At the ML-r²SCAN level, Ca3PbSe4 (space group Pm-3m, cubic) shows an electron density-of-states effective mass of 0.48 m0.
At the ML-r²SCAN+rVV10 level, H10I7Mn5S2Sc (space group P-1, triclinic) shows an electron density-of-states effective mass of 5.7 m0.
At the ML-r²SCAN+rVV10 level, C17H16BrSO2 (space group P-1, triclinic) shows an electron density-of-states effective mass of 5.9 m0.
According to ML-r²SCAN, Si(SO3)2 (space group P21/c) has an electron density-of-states effective mass of 2.8 m0.
At the ML-r²SCAN level, Cs2Hf3O8 (space group P2_1/m, monoclinic) shows an electron density-of-states effective mass of 4.2 m0.
According to ML-r²SCAN+rVV10, Cl5K2ORh (space group P3_1, trigonal) has an electron density-of-states effective mass of 11.8 m0.
At the ML-r²SCAN+U level, Co2CsF6 (space group Imma, orthorhombic) shows an electron density-of-states effective mass of 11.9 m0.
According to ML-r²SCAN, K3O3PS (space group P2_1/m, monoclinic) has an electron density-of-states effective mass of 0.49 m0.
According to ML-r²SCAN+rVV10, C3H4SrN7O (space group P2_1, monoclinic) has an electron density-of-states effective mass of 8.4 m0.
According to ML-r²SCAN, Al2As16Ga6Li6Sr9 (space group Ima2, orthorhombic) has an electron density-of-states effective mass of 0.45 m0.
At the ML-r²SCAN+rVV10 level, F9SeTa3Te2 (space group C2/c, monoclinic) shows an electron density-of-states effective mass of 4.7 m0.
At the ML-r²SCAN level, AgF6SrZn (space group C2/c, monoclinic) shows an electron density-of-states effective mass of 18.6 m0.
According to ML-r²SCAN, O4RhTa (space group C2/m, monoclinic) has an electron density-of-states effective mass of 1.87 m0.
According to ML-r²SCAN+U, F6MoSn (space group C2/m, monoclinic) has an electron density-of-states effective mass of 11.8 m0.
At the ML-r²SCAN+rVV10 level, CdCs2S4Ti (space group Fddd, orthorhombic) shows an electron density-of-states effective mass of 5.0 m0.
According to ML-r²SCAN, AsO8RbSb2 (space group C2/c, monoclinic) has an electron density-of-states effective mass of 0.46 m0.